Within ML-DFT-r2SCAN, Sm and N on each other's sites in SmN in P3121 (charge: 0) is found to have a formation energy of a pair of neighbouring anti-site defects of 10.32 eV.

Within ML-DFT-r2SCAN, one arsenic and one sulfur atom with their lattice sites swapped in tetragonal Sc5AsS4 in P42/mmc (charge: 0) is found to have a formation energy of a pair of neighbouring anti-site defects of -0.07 eV.

Within ML-DFT-r2SCAN, one platinum and one hafnium atom with their lattice sites swapped in orthorhombic Pt4NbHf in Fmm2 (charge: 0) is found to have a formation energy of a pair of neighbouring anti-site defects of 2.39 eV.

Within ML-DFT-r2SCAN, one silver and one copper atom with their lattice sites swapped in tetragonal Hg2CuAgS4 in I-42m (charge: 0) is found to have a formation energy of a pair of neighbouring anti-site defects of -0.01 eV.

One strontium and one germanium atom with their lattice sites swapped in cubic Ge3Sr3O in Fd-3m (charge: 0) was studied in ML-DFT-r2SCAN, where its formation energy of a pair of neighbouring anti-site defects equals 3.90 eV.

Within ML-r2SCAN+rVV10, one bismuth and one antimony atom with their lattice sites swapped in rhombohedral BiSbSe3 in R3m (charge: 0) is found to have a formation energy of a pair of neighbouring anti-site defects of -0.11 eV.

Li and Gd on each other's sites in Li2GdYF8 in I-4 (charge: 0) was studied in ML-DFT-r2SCAN, where its formation energy of a pair of neighbouring anti-site defects equals 1.98 eV.

One germanium and one tin atom with their lattice sites swapped in monoclinic Ge5Sn2S7 in C2 (charge: 0) was studied in ML-DFT-r2SCAN, where its formation energy of a pair of neighbouring anti-site defects equals 0.19 eV.

Within ML-DFT-r2SCAN, one yttrium and one boron atom with their lattice sites swapped in tetragonal Y2Gd4GeB2O14 in I4mm (charge: 0) is found to have a formation energy of a pair of neighbouring anti-site defects of 3.22 eV.

One niobium and one sulfur atom with their lattice sites swapped in triclinic Nb2CoS6 in P-1 (charge: 0) was studied in ML-r2SCAN+rVV10, where its formation energy of a pair of neighbouring anti-site defects equals 4.85 eV.

Within ML-r2SCAN+rVV10, one arsenic and one gallium atom with their lattice sites swapped in orthorhombic GaAsS3 in Cmc21 (charge: 0) is found to have a formation energy of a pair of neighbouring anti-site defects of 0.70 eV.

One lanthanum and one nickel atom with their lattice sites swapped in tetragonal Ni5CuAl18La2 in I41/amd (charge: 0) was studied in ML-DFT-r2SCAN, where its formation energy of a pair of neighbouring anti-site defects equals 4.64 eV.

One molybdenum and one iron atom with their lattice sites swapped in cubic MoFe3 in Pm-3m (charge: 0) was studied in ML-DFT-r2SCAN, where its formation energy of a pair of neighbouring anti-site defects equals 0.17 eV.

One lithium and one vanadium atom with their lattice sites swapped in monoclinic V4Li3S8 in Cm (charge: 0) was studied in ML-DFT-r2SCAN, where its formation energy of a pair of neighbouring anti-site defects equals 0.67 eV.

Within ML-DFT-r2SCAN, one iron and one palladium atom with their lattice sites swapped in tetragonal PdFe in P4/mmm (charge: 0) is found to have a formation energy of a pair of neighbouring anti-site defects of 0.46 eV.

One sodium and one tantalum atom with their lattice sites swapped in monoclinic Ta3LiNa2O9 in C2/m (charge: 0) was studied in ML-DFT-r2SCAN, where its formation energy of a pair of neighbouring anti-site defects equals 3.04 eV.

One magnesium and one calcium atom with their lattice sites swapped in monoclinic CaMgSe2 in Cm (charge: 0) was studied in ML-r2SCAN+rVV10, where its formation energy of a pair of neighbouring anti-site defects equals 0.10 eV.

One copper and one magnesium atom with their lattice sites swapped in orthorhombic Cu5Co2Ga9Mg4 in F222 (charge: 0) was studied in ML-DFT-r2SCAN, where its formation energy of a pair of neighbouring anti-site defects equals 0.63 eV.

One germanium and one strontium atom with their lattice sites swapped in orthorhombic Ni9Sr2Ge in Cmmm (charge: 0) was studied in ML-DFT-r2SCAN, where its formation energy of a pair of neighbouring anti-site defects equals 2.31 eV.

Within ML-r2SCAN+rVV10, one lithium and one zirconium atom with their lattice sites swapped in monoclinic ZrLi11As5 in Cm (charge: 0) is found to have a formation energy of a pair of neighbouring anti-site defects of 1.12 eV.

Within ML-DFT-r2SCAN, one ruthenium and one antimony atom with their lattice sites swapped in triclinic RuSr3Sb3 in P1 (charge: 0) is found to have a formation energy of a pair of neighbouring anti-site defects of 2.55 eV.

Al and Bi on each other's sites in Ca3Al2Bi2 in Immm (charge: 0) was studied in ML-DFT-r2SCAN, where its formation energy of a pair of neighbouring anti-site defects equals 1.14 eV.

Within ML-DFT-r2SCAN, Sc and Ir on each other's sites in Y4IrSc in Pmma (charge: 0) is found to have a formation energy of a pair of neighbouring anti-site defects of 1.70 eV.

Within ML-r2SCAN+rVV10, one mercury and one magnesium atom with their lattice sites swapped in triclinic HgMn2MgTeS3 in P-1 (charge: 0) is found to have a formation energy of a pair of neighbouring anti-site defects of -0.04 eV.

One strontium and one vanadium atom with their lattice sites swapped in orthorhombic V3SrO7 in Pnma (charge: 0) was studied in ML-r2SCAN+U, where its formation energy of a pair of neighbouring anti-site defects equals 2.51 eV.

Within ML-DFT-r2SCAN, Mg and V on each other's sites in Mg4V2O9 in P-3c1 (charge: 0) is found to have a formation energy of a pair of neighbouring anti-site defects of 1.55 eV.

One boron and one beryllium atom with their lattice sites swapped in trigonal BeB2 in P-3m1 (charge: 0) was studied in ML-DFT-r2SCAN, where its formation energy of a pair of neighbouring anti-site defects equals 1.60 eV.

One actinium and one silicon atom with their lattice sites swapped in cubic Ac4Si3O12 in I-43d (charge: 0) was studied in ML-DFT-r2SCAN, where its formation energy of a pair of neighbouring anti-site defects equals 5.24 eV.

One cobalt and one titanium atom with their lattice sites swapped in orthorhombic BaCoTi in Pnma (charge: 0) was studied in ML-DFT-r2SCAN, where its formation energy of a pair of neighbouring anti-site defects equals 1.62 eV.

Ga and Pd on each other's sites in LaPd4GaAl2 in R-3m (charge: 0) was studied in ML-DFT-r2SCAN, where its formation energy of a pair of neighbouring anti-site defects equals 0.91 eV.

Within ML-DFT-r2SCAN, Y and Ir on each other's sites in Y4Ir2In5 in P2/m (charge: 0) is found to have a formation energy of a pair of neighbouring anti-site defects of 2.76 eV.

Sc and Te on each other's sites in Sc8P3Te4S in R-3m (charge: 0) was studied in ML-r2SCAN+rVV10, where its formation energy of a pair of neighbouring anti-site defects equals 5.81 eV.